# Neural-network predictions for materials that may not exist

Calculations on the (001) surface of Ni3Pd11Sb2 in Pmmn with ML-r2SCAN meta-GGA yield a surface energy per unit area of 1.34 J/m2.

With ML-r²SCAN+rVV10, we obtain for C6H8N2O2S2 in P21/c (remark: without LO-TO splitting) a top zone-centre optical mode of 3306 cm-1.

Calculations on Pt<sub>2</sub>Ge on a GaN(0001) substrate with ML-r²SCAN with HSE06 band edges (remark: this method failed a lab check) yield an electron Schottky barrier of 1.35 eV.

With ML-r²SCAN+rVV10, we obtain for Os(0001) on LiYF<sub>4</sub>(112) (remark: this method failed a lab check) an ideal work of separation (W<sub>sep</sub>) of 0.59 J/m2.